{"formula": "RhTi2Te4", "sg": "C2/m", "xc": "ML-r²SCAN", "ΘD [K]": 274}
{"formula": "Ba2PdBi3", "sg": "Fmmm", "xc": "ML-r²SCAN", "ΘD [K]": 128}